# Surrogate-model predictions for possibly hypothetical materials (not first-principles results)

Crystal; Theory; Unrelaxed interfacial cleavage energy [J/m²]
PdS2 monolayer supported on Ta(110); ML-r2SCAN+rVV10; 6.44